Estimates only: a machine-learned model predicted what each named method would give, and no value below is a calculation or measurement. Some random noise has been added.

The interstitial trapping energy obtained with ML-estimated HSE06 for the defect in diamond cubic Si (Fd-3m) made by adding interstitial W to the Zn3V cluster (remark: all defects neutral) is about 2.1 eV.
This section concerns the Ni_{i}–Mg_{Si} pair in Si (silicon), whose binding energy (energy released on pairing) for neutral defects in ML-estimated HSE06 is 1.70 eV.
Note that the ML-estimated HSE06 neutral-interstitial binding energy for an extra Al atom between lattice sites held at a vacant site bordered by three Ga in substitutional positions in diamond-cubic germanium is 3.90 eV.
With exchange and correlation described by ML-estimated HSE06, the Eb (neutral defects, > 0 is attractive) for Cr on Si's site next to interstitial W in diamond cubic Si (Fd-3m) is 2.6 eV.
Method: ML-estimated HSE06; property: cumulative binding energy; structure: a complex of one vacancy and one Ga and two Sb on adjoining lattice sites in silicon-I (remark: all defects neutral); value: 4.7 eV.
The ML-estimated HSE06 number for the capture energy (drop in energy on adding one neutral interstitial to the neutral cluster) of a cluster of one Sb substituted next to a vacancy in diamond-cubic Ge (Fd-3m) after capturing the Ru_i defect is 3.9 eV.
Next is Au on Si's site next to interstitial Zn in zinc-blende SiGe (F-43m, an ordered alloy), where ML-estimated HSE06 puts the binding energy of the complex (positive means attraction) for neutral defects at 1.6 eV.
The entry for Fe incorporated on the Si sublattice complexed with Zn incorporated on the Si sublattice in zinc-blende SiGe (ordered alloy) records the ML-estimated HSE06 binding energy (positive if they attract) (between neutral defects) as 0.71 eV.
Applied to diamond-cubic Ge containing the Zn_i defect attached to the Te4V cluster, ML-estimated HSE06 gives the sequential binding energy (energy with which the preformed neutral cluster holds one further neutral interstitial) as 1.0 eV.
Entry for a Cu_Si-Cu_Si pair in zinc-blende Si0.5Ge0.5 (F-43m, No. 216, ordered alloy): ML-estimated HSE06 complex binding energy (positive = bound) for neutral defects = about 0.2 eV.
The ML-estimated HSE06 functional places the sequential binding energy (energy with which the preformed neutral cluster holds one further neutral interstitial) for one Li atom in an interstitial position held at a vacant site bordered by three Al in substitutional positions in diamond cubic Si (Fd$\bar{3}$m, No. 227) at 0.9 eV.
At the ML-estimated HSE06 level, the capture energy (drop in energy on adding one neutral interstitial to the neutral cluster) for an extra Zn atom between lattice sites held at the vacancy-dopant cluster Bi2V in diamond cubic Si (Fd3̄m) is about 3.6 eV.
